Estimates, from a fitted model

For each compound: ML-estimated thermal conductivity [W/(cm K)]; ML-estimated characteristic Debye temperature [K]
Mo10Cs6O33: 0.0179 207
SnNiNb: 0.067 322
Bi2Cs3Br3I6: 0.00201 111
Zr0.95Y0.05O1.926: 0.0467 563
Fe3BO3C2: 0.068 494
C0.98B0.02: 8.5 1903
TeBr4: 0.0054 113
Tl2Zr3Te5: 0.0489 180
Ag5CsS3: 0.00228 164
Ho2SnS4: 0.0114 256
CuFe0.6Sn1.4S4: 0.0116 291
Nb2Na6Sb2S11: 0.0086 241
Mg0.46Cd0.54O: 0.073 490
GdCsSe2: 0.0141 195
YSbSe2O: 0.0165 221
BeCoSb: 0.263 415
Ca3.4Tm0.6Bi3: 0.0104 188
Ca(AuC)2: 0.155 211
Zr0.2Ti0.8VSb: 0.0399 340
Nb2TbP2: 0.206 400
In0.982Cu0.7452Ni0.0828Au0.19: 0.462 230
Cs4CoCl6: 0.0064 148
CdSb2S4: 0.0099 189
Se3HgAs: 0.0067 155
KLuTe2O8: 0.0305 332
Cu3NbS0.86Se3.14: 0.0259 251
Cd2Tl5YN12O24: 0.0106 215
AgSmS2: 0.0094 242
Cd0.6Sr0.4F2: 0.0195 319
ZnS0.68Se2.32: 0.0118 209
Gd2.94Pb0.06Fe5O12: 0.0427 490
Fe5Lu3O12: 0.058 487